LaGaWO6 (R3) by ML-HSE06 => birefringence 0.088
GeOs2SiS4 (P1) by ML-r2SCAN and PBEsol+U => birefringence 0.158